Machine-learning estimates, not calculations

When rhombohedral AlF3(01-12)/cubic ErAuSn(110) is calculated with ML-r2SCAN+rVV10, the work of separation is 0.96 J m-2.
When orthorhombic PdSi(101)/hexagonal InGaO3(0001) is calculated with ML-r2SCAN+rVV10 (remark: this method failed a lab check: work of separation), the work of separation is 1.23 J m-2.